Neural-network predictions for possibly hypothetical materials (not calculations):

When Sr$_{2}$CaPd$_{4}$As$_{3}$ (space group P$\bar{4}$m2) is calculated with ML-r2SCAN meta-GGA, the density is 6.83 g/cm³.
When CsAg$_{2}$Te$_{3}$ (space group P2$_{1}$/m) is calculated with ML-r²SCAN+rVV10, the interband ε2 (0.5 eV) is 11.2.
When SrAgAl2 (space group P-42m) is calculated with ML-r2SCAN meta-GGA, the absorption of a small sphere in water (400 to 700 nm) is 16.8 μm²/μm³.
We ran ML-r²SCAN+rVV10 on Sb(0001) on B-terminated rhombohedral MoB2-structured MoB$_{2}$(0001) (remark: this method failed a lab check) and found that its contact angle is 1 degrees.
We ran ML-r2SCAN meta-GGA on Ca$_{4}$In$_{2}$Cu$_{3}$Pt$_{4}$W$_{2}$ (space group Immm) and found that its resistivity times mean free path along worst axis is 56 ×10⁻¹⁶ Ω m².
We ran ML-r²SCAN with HSE06 band edges on the point defect H$_{\mathrm{i}}$ in lambda-praseodymium borate (at the allowed chemical potentials that minimize its formation energy) (remark: further charges may be stable) and found that its formation energy with Fermi level at valence band top (charge +1) is -1.63 eV.
When HgO (mercuric oxide) (space group Pnma) is calculated with ML-r²SCAN with spin–orbit coupling, the valence spin splitting is 0.00 meV.
We ran ML-r²SCAN+rVV10 shifted to the HSE06 gap on Li$_{2}$CdGeBr$_{6}$ (space group P1) and found that its direct absorption at 589 nm is 0.0 per μm.
We ran ML-r²SCAN+U on Ba$_{2}$Ca$_{3}$YNi$_{5}$O$_{16}$ (space group P$\bar{4}$) and found that its interband ε2 (0.5 eV) is 10.7.
When PbFCl-type NdSF (at T = 300 K) is calculated with ML-r2SCAN meta-GGA, the lattice thermal conductivity is 5.6 W/(m K).
We ran ML-r2SCAN meta-GGA on Zr$_{3}$Nb$_{2}$InBiRh (space group R3m) and found that its Young's modulus is 140 GPa.
We ran ML-r2SCAN meta-GGA on Fe$_{21}$B$_{6}$Sb$_{2}$ (space group Fm$\bar{3}$m) and found that its lead of parallel spins over the best other order is 43 meV per magnetic atom.